We used a machine-learned model to estimate what the named method would give for every value below; these are not calculations or measurements. Some random noise has been added.

We report the ML-HSE06 hybrid DFT binding energy (positive if they attract) (between neutral defects) for a substitutional beryllium dopant complexed with a substitutional rhenium dopant in diamond cubic Si as 0.82 eV.
For the binding energy (positive if they attract) (between neutral defects) of substitutional H on the O site next to a vanadium interstitial defect in o-HfO₂ (Pca2₁), ML-HSE06 hybrid DFT yields 2.45 eV.
If you need the interfacial segregation energy for the Cu_i defect at the interface of Si(110) with an overlayer of Ag (fcc) (remark: an idealized interface), ML-r2SCAN meta-GGA gives about -1.3 eV.
Here the capture energy (drop in energy on adding one neutral interstitial to the neutral cluster) for a vacancy with two Bi on neighbouring lattice sites in diamond-cubic Ge (Fd-3m) with interstitial Ni attached is given by ML-HSE06 hybrid DFT as 1.99 eV.
The ML-HSE06 hybrid DFT result for the pair binding energy (energy released on pairing) for neutral defects of a nearest-neighbor Scᵢ–Taᵢ pair in GaAs is 1.04 eV.
Note on the RuAl(110)/IrO2(110) (rutile structure) interface with an amount of S equivalent to 0.50 ML (remark: this method has passed no lab check, and failed one on pairs that react): relaxed film-substrate work of separation with ML-r2SCAN+rVV10 is 0.8 J/m2.
For Bi(0001) on HfSi2(111) (C49 structure) with 12.3 B atoms per square nanometre where the two meet (remark: not checked against measurements), we find the ML-r2SCAN meta-GGA relaxed interfacial work of separation to be 0.5 J/m2.
The short answer is that the ML-r2SCAN meta-GGA interface segregation energy (lowest-energy interface site minus semiconductor bulk site) for Se on a host lattice site at the plane of contact between LaGe and Ge(001) (remark: an idealized interface) is -3.17 eV.
For interstitial Ni next to interstitial Zr in zinc-blende SiGe (F-43m, an ordered alloy), the binding energy of the complex (neutral pair from neutral constituents, positive means attraction) expected from ML-HSE06 hybrid DFT is 1.4 eV.
Q: What is the ML-r2SCAN meta-GGA segregation energy (energy change on moving the dopant from inside the semiconductor to its most stable interface site) for the S_Si substitutional defect at the interface of Si(001) with an overlayer of RhSi (remark: an idealized interface)? A: -2.2 eV.
The ML-r2SCAN meta-GGA data give the segregation energy (dopant energy at the best interface site minus that inside the semiconductor) for an extra Ni atom between lattice sites at the Ge(001) face beneath a layer of Cd (remark: an idealized interface) as -1.4 eV.
In the ML-HSE06 hybrid DFT description of the dopant-decorated vacancy C4V in diamond cubic Si (Fd-3m) after capturing interstitial W (remark: all defects neutral), the binding energy of the added interstitial is 2.7 eV.
Going by ML-r2SCAN meta-GGA, the segregation energy (best interface site versus semiconductor bulk, negative values favour pile-up) for the VN/Si(001) interface with substitutional Te (remark: an idealized interface) should be -2.88 eV.
[ML-HSE06 hybrid DFT] The binding energy (cost of moving the two defects far apart, all species neutral) for monolayer MoTe2 containing a single Ti atom replacing Te and one Ti atom adsorbed on the sheet as nearest neighbours is about 1.32 eV.
ML-r2SCAN meta-GGA predicts the best-site segregation energy (interface minus semiconductor interior) for the Sn-on-Si substitution in the interfacial region of NbGe2/SiGe(110) (remark: an idealized interface) to be -0.63 eV.
The segregation energy for the B_i defect at the boundary between Si(001) and a film of Ti3Au (relaxed from COD 1510314) (remark: an idealized interface), according to ML-r2SCAN meta-GGA, is -4.1 eV.
